Estimates for ideal, clean interfaces

Ir (100)/LiBr (100) stack
functional: estimated r2SCAN+rVV10
remark: this method failed a lab check: work of separation
work of separation: 0.68 J/m²

ZnF2 (100)/Zr2N2S (0001) stack
functional: estimated r2SCAN+rVV10
work of separation: 1.25 J/m²

CuAu (101)–calcium hexaboride-type LaB6 (111) interface
functional: estimated r2SCAN+rVV10
remark: this method has passed no lab check, and failed one on pairs that react
work of separation: 1.65 J/m²

Mg (10-10)/SrCaGe (001) stack
functional: estimated r2SCAN+rVV10
remark: this method failed a lab check: work of separation
work of separation: 0.94 J/m²